Output of a DFT surrogate for possibly hypothetical materials (not first-principles results).

[ML-r²SCAN+rVV10 with HSE06 band edges] AgCdAlTe3 in Cm, interstitial H, in the growth that favours it most (remark: further charges may be stable): defect formation energy E^f for a mid-gap Fermi level = 1.5 eV
[ML-r²SCAN with HSE06 band edges] Mg3BeGe4As5P3 in No. 5, substitutional vanadium impurity at the Ge site, in the growth regime where the defect forms most readily (remark: further charges may be stable): defect formation energy E^f for a mid-gap Fermi level = 1.6 eV
[ML-r²SCAN with HSE06 band edges] Ag4CdSi2S7 in Cc, Al on Si's site, in the growth that favours it most (remark: further charges may be stable): defect formation energy E^f for a mid-gap Fermi level = -0.1 eV
[ML-r²SCAN with HSE06 band edges] AlGeO3 in No. 162, substitutional Bi impurity at the O site, in the growth regime where the defect forms most readily (remark: further charges may be stable): defect formation energy E^f for a mid-gap Fermi level = 4.8 eV
[an ML model of the study of a defect (r²SCAN, against HSE06's band edges)] SiC in F-43m, interstitial Sc (remark: further charges may be stable): defect formation energy at mid-gap under the most favorable growth conditions = 6.1 eV
[ML-r²SCAN+rVV10 with HSE06 band edges] MoTe2 in P-6m2, Nb on Mo's site, in the growth that favours it most (remark: further charges may be stable): defect formation energy E^f for a mid-gap Fermi level = -0.1 eV
[ML-r²SCAN+rVV10 with HSE06 band edges] Ba2MgBiSb in No. 36, substitutional Li impurity at the Mg site, in the growth regime where the defect forms most readily (remark: further charges may be stable): defect formation energy E^f for a mid-gap Fermi level = 0.3 eV
[ML-r²SCAN with HSE06 band edges] SrMg2S3 in No. 164, substitutional Li impurity at the Sr site, in the growth regime where the defect forms most readily (remark: further charges may be stable): defect formation energy E^f for a mid-gap Fermi level = -0.7 eV